# Neural-network predictions for known or invented materials (not first-principles results)

AgInS₂ [I-42d], sulfur-site fluorine by ML-HSE06 (remark: further charges may be stable) => transition level above valence band (+1/0) 1.44 eV